Calculated results with some random noise added

approximate HSE06 gives an Al_Ga substitution next to C substituting for Ga in hexagonal GaN (remark: at or just beyond a band edge in HSE06) a (+1/0) level measured from the valence band maximum of 3.33 eV.
approximate r2SCAN gives interstitial Cl diffusion in In2O3 (Ia-3) (bixbyite, charge -1) a migration barrier (in all three dimensions) of 2.01 eV.